{"formula": "AgPRb2S4 (10-1)", "sg": "#2", "case": "from the bulk band edges", "xc": "ML-HSE06", "ionization potential (IP) [eV]": 4.84}